Neural-network predictions (not calculations):

At the ML-r²SCAN+rVV10 level, PH14C5N18 (#72) shows an effective hole mass of 11.1 m_e.
According to ML-r²SCAN, Sr3Ba2Cu2As4 (#164) has an effective hole mass of 0.299 m_e.
At the ML-r²SCAN level, Al2Si2O7 (#227) shows an effective hole mass of 2.16 m_e.
According to ML-r²SCAN+rVV10, C12H8Ag2FeN8 (#15) has an effective hole mass of 6.1 m_e.
At the ML-r²SCAN level, InOF (#14) shows an effective hole mass of 3.3 m_e.
At the ML-r²SCAN+rVV10 level, SrLaO2I (Cmcm) shows an effective hole mass of 2.12 m_e.
According to ML-r²SCAN, Be4GeCO8 (I-42d) has an effective hole mass of 4.1 m_e.
According to ML-r²SCAN, Gd2HgSe4 (C2/m) has an effective hole mass of 0.90 m_e.
At the ML-r²SCAN, without spin-orbit coupling, averaged at 300 K, over all directions level, P2S (P21/c) shows an average hole effective mass of 1.23 m_e.
At the ML-HSE06 with spin-orbit coupling where it matters, averaged at 300 K, over all directions level, ordered CdTe0.8S0.2 (#156) shows an average effective mass of holes with the HSE06 hybrid functional of 0.60 m_e.
At the ML-r²SCAN+rVV10 level, MgBe4VSe2S4 (#44) shows an effective hole mass of 4.9 m_e.
At the ML-r²SCAN+rVV10 level, Cs6K4Zr5As10 (#161) shows an effective hole mass of 2.39 m_e.
At the ML-r²SCAN+rVV10, without spin-orbit coupling, averaged at 300 K, over all directions level, BiCuHfS4 (#74) shows an average hole effective mass of 0.66 m_e.
According to ML-r²SCAN, K7CaY2B15O30 (R32) has an effective hole mass of 4.2 m_e.
According to ML-r²SCAN, Rb3Cr(O2)4 (#121) has an effective hole mass of 8.5 m_e.
According to ML-r²SCAN+U, BiMnF6 (#84) has an effective hole mass of 2.38 m_e.
At the ML-r²SCAN+rVV10 level, ordered Ga0.5Al0.5Cl3 (#162) shows an effective hole mass of 3.7 m_e.
According to ML-r²SCAN, LuThO3F (#166) has an effective hole mass of 1.72 m_e.
At the ML-r²SCAN+rVV10 level, Ba3GaS4Cl (#62) shows an effective hole mass of 1.68 m_e.
According to ML-r²SCAN, Hf2Mg3ZrO9 (#199) has an effective hole mass of 4.2 m_e.
At the ML-r²SCAN level, Ba3In2WO9 (#71) shows an effective hole mass of 1.43 m_e.
According to ML-r²SCAN, SnP4O12 (#60) has an effective hole mass of 12.5 m_e.
At the ML-r²SCAN level, LaWO4Cl (#62) shows an effective hole mass of 1.98 m_e.
At the ML-r²SCAN+rVV10 level, C16H19IO3Ru (#2) shows an effective hole mass of 18.5 m_e.
At the ML-r²SCAN level, AcCdClO6 (P312) shows an effective hole mass of 4.1 m_e.
At the ML-r²SCAN level, Na5La4Ge4O16F (#2) shows an effective hole mass of 11.2 m_e.
According to ML-r²SCAN+U, Mn(N2H5)2(SO4)2 (#2) has an effective hole mass of 13.8 m_e.
At the ML-r²SCAN+rVV10 level, MnH25C24SN11O4 (#2) shows an effective hole mass of 18.7 m_e.
According to ML-r²SCAN+rVV10, averaged at 300 K, BeAl2Se4 (P-42m) has an average hole effective mass of 0.87 m_e.
At the ML-r²SCAN level, AcSiS3 (P21/c) shows an effective hole mass of 1.50 m_e.
At the ML-r²SCAN level, CaGaPO (#100) shows an effective hole mass of 0.50 m_e.
According to ML-r²SCAN+U, Cs2RbMo3F12 (#166) has an effective hole mass of 5.7 m_e.